compound  symmetry  case  method  remark  result
amorphous Ge49Sb22Se21S8  -  -  ML-r2SCAN with HSE06's shift  a learned potential made the glass; this method failed a lab check  predicted Tauc band gap 0.4 eV
C14H14CdN4S2  P21/c  -  ML-r2SCAN+rVV10  -  average electron effective mass 5 m_e
rhombohedral Fe2Ge(BO3)2  R-3m  -  ML-HSE06  -  predicted E_gap 2.9 eV
CoNiLaSi glass (atomic ratio Co:Ni:La:Si = 60:23:7:10)  -  -  ML-r2SCAN  a learned potential made the glass; the modulus is about 15% above a fully relaxed glass's  modulus of elasticity 122 GPa
ZnSnAsP  I212121  Si on As's site, in the growth that favours it most  ML-r2SCAN with HSE06 band edges  further charges may be stable  formation energy for EF in the middle of the band gap 1.2 eV
orthorhombic LuPrAl2O6  Pmn21  -  ML-HSE06  -  optical dielectric constant 3.9
Fe(110) bonded to MnP-type PtSi(011)  -  -  ML-r2SCAN+rVV10  this method failed a lab check  ideal work of separation 3.5 J/m^2
monoclinic Sc5GeTe5  C2/m  (201) surface  ML-r2SCAN  -  ΔE_ads(CO) at the r²SCAN level -0.9 eV
Al(001) on BaSO4(100) (baryte structure)  -  -  ML-r2SCAN+rVV10 with HSE06 band edges  -  electron Schottky barrier 2.7 eV
Ag2UO4  Cmce  -  ML-HSE06  -  predicted E_gap 2.8 eV
monoclinic Rb3BaLuAg2F10  C2  (10-1) surface, from the bulk band edges  ML-r2SCAN  -  E_vac − E_VBM 5.0 eV
rhombohedral Sc2AgGaS5  R-3  -  ML-HSE06  -  predicted E_gap 2.3 eV